Surrogate-model predictions for materials that may not exist (not simulated directly).

crystal & theory & remark & electron barrier from the first layer into the second layer [eV] \\
\hline
AgTaO$_3$/SrHfO$_3$ heterojunction, strained to Sr$_{0.5}$Pb$_{0.5}$SnO$_3$ (001) & an ML model of a dielectric-dependent hybrid with spin–orbit coupling & this method failed a lab check & 2.20 \\
PbTiO$_3$/La$_{0.5}$Y$_{0.5}$ScO$_3$ heterojunction, strained to Ba$_{0.5}$Sr$_{0.5}$Hf$_{0.5}$Sn$_{0.5}$O$_3$ (001) & an ML model of a dielectric-dependent hybrid with spin–orbit coupling & this method failed a lab check & 2.80 \\
SrZr$_{0.75}$Sn$_{0.25}$O$_3$/KTaO$_3$ heterojunction, strained to LaScO$_3$ (001) & an ML model of a dielectric-dependent hybrid with spin–orbit coupling & this method failed a lab check & -2.21 \\
SrSnO3/PbSn0.5Ti0.5O3 on SrTiO3(001) & an ML model of a dielectric-dependent hybrid with spin–orbit coupling & this method failed a lab check & -0.01 \\
KTa$_{0.25}$Nb$_{0.75}$O$_3$/KNbO$_3$ heterojunction, strained to AgNbO$_3$ (001) & an ML model of a dielectric-dependent hybrid with spin–orbit coupling & this method failed a lab check & -0.09 \\
β-Al0.25In0.25Ga1.5O3/β-Al1.5In0.25Ga0.25O3 on β-Al0.5In0.25Ga1.25O3(010) & an ML model of a dielectric-dependent hybrid with spin–orbit coupling & this method failed a lab check & 0.96 \\
β-Al$_{0.75}$In$_{0.5}$Ga$_{0.75}$O$_3$/β-In$_{0.5}$Ga$_{1.5}$O$_3$ heterojunction, strained to β-Al$_{1.25}$Ga$_{0.75}$O$_3$ (010) & an ML model of a dielectric-dependent hybrid with spin–orbit coupling & this method failed a lab check & -0.46 \\
KTa0.75Nb0.25O3/Ba0.5Pb0.5TiO3 on LaScO3(001) & an ML model of a dielectric-dependent hybrid with spin–orbit coupling & this method failed a lab check & -0.08 \\
LaGa0.75Lu0.25O3/Ba0.5Sr0.5ZrO3 on SrZrO3(001) & an ML model of a dielectric-dependent hybrid with spin–orbit coupling & this method failed a lab check & -0.82 \\
PbZr$_{0.75}$Sn$_{0.25}$O$_3$/PbHf$_{0.5}$Ge$_{0.5}$O$_3$ heterojunction, strained to LaAl$_{0.5}$Ga$_{0.5}$O$_3$ (001) & an ML model of a dielectric-dependent hybrid with spin–orbit coupling & this method failed a lab check & 0.03 \\
β-Al$_{0.25}$In$_{0.25}$Ga$_{1.5}$O$_3$/β-Al$_{1.5}$Ga$_{0.5}$O$_3$ heterojunction, strained to β-In$_{0.5}$Ga$_{1.5}$O$_3$ (010) & an ML model of a dielectric-dependent hybrid with spin–orbit coupling & this method failed a lab check & 1.28 \\
KNb$_{0.5}$Sb$_{0.5}$O$_3$/SrZr$_{0.75}$Ti$_{0.25}$O$_3$ heterojunction, strained to NdScO$_3$ (001) & an ML model of a dielectric-dependent hybrid with spin–orbit coupling & this method failed a lab check & 0.57 \\
β-In$_{0.25}$Ga$_{1.75}$O$_3$/β-Al$_{0.75}$Ga$_{1.25}$O$_3$ heterojunction, strained to β-In$_{0.25}$Ga$_{1.75}$O$_3$ (010) & an ML model of a dielectric-dependent hybrid with spin–orbit coupling & this method failed a lab check & 0.91 \\
β-Al1.5In0.5O3/β-Al0.5In0.25Ga1.25O3 on β-In0.25Ga1.75O3(001) & an ML model of a dielectric-dependent hybrid with spin–orbit coupling & this method failed a lab check & -0.61 \\
β-Ga$_2$O$_3$/β-Al$_{1.5}$Ga$_{0.5}$O$_3$ heterojunction, strained to β-In$_{0.25}$Ga$_{1.75}$O$_3$ (001) & an ML model of a dielectric-dependent hybrid with spin–orbit coupling & this method failed a lab check & 1.21 \\
NaTaO$_3$/PbSnO$_3$ heterojunction, strained to LaAl$_{0.25}$Sc$_{0.75}$O$_3$ (001) & an ML model of a dielectric-dependent hybrid with spin–orbit coupling & this method failed a lab check & -0.30 \\
LaScO$_3$/Sr$_{0.5}$Ca$_{0.5}$Zr$_{0.75}$Ti$_{0.25}$O$_3$ heterojunction, strained to LaScO$_3$ (001) & an ML model of a dielectric-dependent hybrid with spin–orbit coupling & this method failed a lab check & -1.73 \\
PbSnO3/LaScO3 on LaInO3(001) & an ML model of a dielectric-dependent hybrid with spin–orbit coupling & this method failed a lab check & 2.61 \\
Y$_{0.5}$Bi$_{0.5}$Ga$_{0.25}$Lu$_{0.75}$O$_3$/AgTaO$_3$ heterojunction, strained to BaTiO$_3$ (001) & an ML model of a dielectric-dependent hybrid with spin–orbit coupling & this method failed a lab check & -1.35 \\
SrSn$_{0.75}$Ge$_{0.25}$O$_3$/SrHf$_{0.5}$Ti$_{0.5}$O$_3$ heterojunction, strained to K$_{0.5}$Ag$_{0.5}$Ta$_{0.75}$Sb$_{0.25}$O$_3$ (001) & an ML model of a dielectric-dependent hybrid with spin–orbit coupling & this method failed a lab check & 1.03 \\
KNb$_{0.75}$Sb$_{0.25}$O$_3$/NaTa$_{0.5}$Sb$_{0.5}$O$_3$ heterojunction, strained to LaAl$_{0.5}$In$_{0.5}$O$_3$ (001) & an ML model of a dielectric-dependent hybrid with spin–orbit coupling & this method failed a lab check & 1.41 \\
SrTiO$_3$/Ca$_{0.5}$Pb$_{0.5}$Sn$_{0.5}$Ti$_{0.5}$O$_3$ heterojunction, strained to SrTiO$_3$ (001) & an ML model of a dielectric-dependent hybrid with spin–orbit coupling & this method failed a lab check & 0.90 \\
YScO3/LaGa0.75Sc0.25O3 on SrSnO3(001) & an ML model of a dielectric-dependent hybrid with spin–orbit coupling & this method failed a lab check & -0.22 \\
β-AlGaO$_3$/β-AlIn$_{0.5}$Ga$_{0.5}$O$_3$ heterojunction, strained to β-Al$_{0.75}$Ga$_{1.25}$O$_3$ (001) & an ML model of a dielectric-dependent hybrid with spin–orbit coupling & this method failed a lab check & -0.90 \\